In the case of TeH4Te3, the room-temperature ML-estimated refractive index n is 2.84.

In the case of Al0.5Ga0.5Hf, the room-temperature ML-estimated Debye temperature is 350 K.